At the ML model of a learned potential level, amorphous Si80Ta12Y8 oxide shows a density of 3.0 g/cm³.

At the ML-r²SCAN level, Ga8PtAl2 (C2/m) shows an estimated band gap of 0.0 eV.

According to ML-r²SCAN, Y2MgSi2 (P4/mbm) has a shear modulus of 67 GPa.

At the ML-BEEF-vdW, on RPBE's structures level, a CaNbN2(100) slab (I41/amd) shows an adsorption energy of H by BEEF-vdW of -0.1 eV.

At the ML model of the study of a defect (r2SCAN+rVV10, against HSE06's band edges) level, nitrogen substituting for oxygen (N_O) in trigonal hafnium molybdate (P-31c) (remark: further charges may be stable) shows a defect's formation energy in mid-gap, under the growth that favours it of 3.9 eV.

At the ML-r²SCAN level, a MgMnSb2(110) slab (P4mm) shows a work function of 4.3 eV.

At the ML-r2SCAN+U level, CsFe3P3O8F6 (C2/c) shows an estimated band gap of 3.2 eV.

According to an ML model of a dielectric-dependent hybrid with spin–orbit coupling, the junction between BaTiO3 and Ba0.5Sr0.5Hf0.25Ti0.75O3 on a (001) LaScO3 substrate (remark: this method failed a lab check) has an electron barrier from the first layer into the second of 0.1 eV.

At the ML-r2SCAN+rVV10 level, amorphous Sn38In31Ga31 oxide (remark: a learned potential made the glass) shows a formation energy of -1.8 eV/atom.

According to ML-r²SCAN, a-SiO2-La2O3-Al2O3-Ta2O5 (25.4 mol% La2O3, 12.7 mol% Al2O3 and 2.8 mol% Ta2O5, balance SiO2) (remark: a learned potential made the glass) has a formation energy of -3.3 eV/atom.

At the ML-r2SCAN+rVV10 level, monolayer BiOBr supported on IrTe2 shows a unrelaxed work of separation of 0.2 J/m².

According to ML-r2SCAN+rVV10, the Ta5Ge3(101)/LaInO3(100) interface (remark: this method failed a lab check) has a work of separation of 2.8 J/m².

At the ML-r²SCAN level, an Ag2SbS3(112) slab (Pmmm) shows a surface energy of 0.3 J/m².

According to ML-r²SCAN, Sc4Ga2N3 (P-3m1) has an estimated band gap of 0.0 eV.

According to ML-r2SCAN, quasi-harmonic to first order, Hf3Co20B6 (Fm-3m) has a mean linear thermal expansion at 300 K by r2SCAN of 10 10⁻⁶/K.

At the ML-r²SCAN level, indium dissolved at low concentration in elemental ruthenium (P63/mmc) shows a heat of solution from its element of 1.2 eV.

At the ML-r²SCAN level, Na2Hf3Np2Pb3S15 (P-1) shows a mean electron mass of 9 electron masses.

According to ML-r²SCAN, a Ba2H3I(10-10) slab (P-3m1) has an ionization potential of 4.9 eV.

According to ML-r2SCAN+rVV10, the (001) surface of Pb2S3 (P4/nmm) has a surface energy of 0.3 J/m².

According to ML-HSE06 with spin–orbit coupling, the junction between InAs0.5P0.3125Sb0.1875 and In0.375Al0.625As0.125P0.875 on a (110) AlAs0.125Sb0.875 substrate (remark: this method failed a lab check) has a hole barrier from the first layer into the second of 0.4 eV.

At the ML-HSE06 with spin–orbit coupling level, the junction between InAlN (In fraction 0.375) and ZnO on a (0001) Al0.0625Ga0.9375N substrate (remark: this method failed a lab check) shows a hole barrier from the first layer into the second of 0.0 eV.

According to ML-r2SCAN with HSE06 band edges, F vacancy in ZrF4 (Fdd2) (in the growth that favours it most) (remark: further charges may be stable) has a formation energy with Fermi level in mid gap of -2.2 eV.

According to ML-r2SCAN+rVV10, a-Bi2O3-SiO2 (33.3 mol% Bi2O3, balance SiO2) (remark: a learned potential made the glass) has a Young's modulus of 56 GPa.

At the ML-HSE06 level, PbTc3O7 (Cm) shows a static permittivity of 28.

At the ML model of a dielectric-dependent hybrid with spin–orbit coupling level, β-Al0.75Ga1.25O3/β-Al1.5In0.25Ga0.25O3 on β-Al0.25In0.5Ga1.25O3(010) (remark: this method failed a lab check) shows an electron barrier from the first layer into the second of 0.2 eV.

According to ML-r²SCAN, AgW/a-HfO2 (remark: a learned potential made the glass; this method failed a lab check) has an effective work function of 3.9 eV.

According to ML-HSE06, amorphous As13Sb13S74 (remark: a learned potential made the glass) has an estimated gap without tail states of 2.3 eV.

At the ML-r²SCAN level, GaCo2CuPt2Rh2 (C2) shows an estimated band gap of 0.0 eV.

According to ML-r²SCAN, Ba2Ni3O5 (Immm) has an estimated band gap of 0.4 eV.

According to ML-r²SCAN, the (110) surface of NaSiBi (C2221) has a surface energy of 0.3 J/m².

At the ML-r²SCAN level, crystalline BaC/a-ZrO2, with 4.5 O/nm² at the interface (remark: a learned potential made the glass) shows a unrelaxed work of separation of 3.0 J/m².

According to ML-r2SCAN on a learned potential's paths, fluorine diffusion via vacancies in Be14AgBP7O28F12 (C2/c) (ion charge: -1, path: the easiest) has a migration barrier of 1.5 eV.